# Estimates from a network trained on simulations for known or invented materials (not simulated directly)

compound  symmetry  system  theory  remark  result
C2/m HgCdO<sub>2</sub> (11-1) deposited on P6<sub>3</sub>/mmc InSe (0001)  -  -  ML-r²SCAN+rVV10 with HSE06 band edges  -  valence band offset (HgCdO<sub>2</sub> relative to InSe) -0.17 eV
weberite-type Y<sub>3</sub>TaO<sub>7</sub>  C222<sub>1</sub>  -  ML-HSE06  -  high-frequency relative permittivity 3.91
triclinic RbSbF<sub>5</sub>  P1  (110) face  ML-r2SCAN  -  γ<sub>surf</sub> 0.16 J m-2
cubic Ti<sub>3</sub>AsSr<sub>2</sub>O  Fd-3m  (211) face  ML-r2SCAN  -  γ<sub>surf</sub> 0.79 J m-2
LiZnZrAs3  P4/mmm  -  ML-r2SCAN  -  formation enthalpy -0.62 eV atom⁻¹
rhombohedral Ti<sub>4</sub>C<sub>3</sub>N  R-3m  C–N exchange defect, charge: 0  ML-r2SCAN  -  antisite pair formation energy (nearby sites) -0.10 eV
trigonal lead nickel fluoride (Pb<sub>2</sub>NiF<sub>6</sub>)  P-3  -  ML-r²SCAN+U and HSE06  -  high-frequency relative permittivity 3.15
rhombohedral La<sub>12</sub>U<sub>2</sub>S<sub>3</sub>O<sub>21</sub>  R-3  -  ML-r2SCAN  without LO-TO splitting  highest optical phonon frequency at Γ 646 1/cm
monoclinic Ta<sub>6</sub>Ge<sub>4</sub>Mo<sub>2</sub>Pb<sub>6</sub>O<sub>33</sub>  Pm  -  ML-r2SCAN  -  high-frequency relative permittivity 5.40
hexagonal molybdenum boride (MoB)  P-6m2  (20-21) face  ML-r2SCAN  -  vacuum work function 4.55 eV
amorphous Nb69Ta24Hf7 oxide  -  -  ML-r²SCAN+rVV10  a learned potential made the glass  density (d) 5.18 g/cm3
LiNbMoO6  C2/c  -  ML-r2SCAN  -  formation enthalpy -2.46 eV atom⁻¹